Machine-learning estimates, not calculations

Crystal & System & Theory & Remark & Transition level above valence band (-1/-3) [eV] \\
\hline
m-HfO2 & nearest-neighbour configuration of the B-on-Hf substitution and an empty Hf lattice site & estimated HSE06 & shallow levels aren't counted & 2.04 \\